# Machine-learning estimates for materials that may not exist (not calculations)

ML-r2SCAN+rVV10 with HSE06 band edges gives SrO(100) [Fm-3m] contacted by MnPt(001) [P4/mmm], fit 2 (remark: this method failed a lab check) an n-SBH of 1.57 eV. ML-r2SCAN+rVV10 gives ordered ZnTe0.8Se0.2 (No. 119) a compression modulus of 54 GPa. an ML model of a dielectric-dependent hybrid + SOC predicts that the β-Al0.25In0.5Ga1.25O3–β-In0.5Ga1.5O3 heterointerface, strained to β-Al1.5In0.5O3 (010) (remark: this method failed a lab check) has a ΔE_c (second layer relative to the first layer) of -0.20 eV. ML-r2SCAN+rVV10 predicts that Mo2SeSO12 (P1) has a shear modulus G of 31.2 GPa. an ML model of a dielectric-dependent hybrid + SOC gives the PbZr0.5Ti0.5O3–PbSnO3 heterointerface, strained to BaZr0.75Sn0.25O3 (001) (remark: this method failed a lab check) a ΔE_v (first layer relative to the second layer) of 0.33 eV. ML-DFT-HSE06 predicts that Si2H6N4NaO4P (C2/c) has an electronic dielectric constant of 2.52. ML-DFT-r2SCAN predicts that AuLa in contact with amorphous HfO2 (remark: a learned potential made the glass) has an ideal work of separation with unrelaxed surfaces of 2.73 J/m². ML-r2SCAN+rVV10 gives amorphous silicon zirconium calcium aluminum oxynitride (Si0.69Zr0.12Ca0.1Al0.09O1.304N0.368) (remark: a learned potential made the glass) a density of 2.97 g/cm^3. ML-r2SCAN+rVV10 gives glassy Zr18.6Si7.2Y5.4Ba4.7O64.2 (remark: a learned potential made the glass) a formation energy of -3.53 eV/atom. ML-DFT-r2SCAN predicts that glassy Ta22.7Ca10.2O67.1 (remark: a learned potential made the glass) has a dielectric constant κ (static) of 16.6. ML-HSE06, on the structure from r2SCAN predicts that Ba4NaNb2BiO12 (Pmc21) has an electronic dielectric constant of 4.18. ML-HSEsol predicts that CdMgBaSb2 (No. 62) has an electronic dielectric constant of 11.4.